Estimates, from a fitted model

For each compound: ML-estimated highest Raman-active frequency [cm⁻¹]; ML-estimated melting point T_m [K]; ML-estimated isotropic shear modulus [GPa]
Nd3YFe4B4O18: 1197, 1667, 58
La3GaN: 328, 1569, 37.6
Na4Ni2Ge3Te10: 262, 818, 9.4
VFeO7S: 1305, 1053, 32.0
Cs2CdMn(CN)6: 2040, 759, 13.3
Ba2PdSe2Cl2: 268, 1181, 18.2
BaAgSeF: 253, 1376, 25.9
SSb0.97In0.03Br: 315, 655, 11.4
Zn0.982Cr1.7051Y0.3009Al0.004O4 (Fd-3m): 686, 2339, 81
Sc2Al2Ga2Te3S15: 496, 1048, 16.6
F4Mo3Se7 (P21/c, No. 14): 516, 716, 12.3
DySb2S3Br3: 315, 824, 14.1
CsSr2F5: 344, 1389, 20.8
InSb0.2P0.8: 319, 1122, 30.4
CaAs2: 248, 1290, 28.6
HgAs2C2: 1325, 644, 13.2
Rb2GaTePtCl5: 355, 744, 8.4
MnPO3: 1107, 1343, 41.7
NbSb (I41md, No. 109): 234, 1965, 73
FeBiCl6: 345, 585, 9.1
K(HfSe2)2: 225, 1602, 19.8
CaIr0.94Pt0.06O3 (Cmcm, No. 63): 688, 1708, 69
CsZnFe3F12: 664, 996, 26.0
BaSiAs2: 434, 1509, 23.0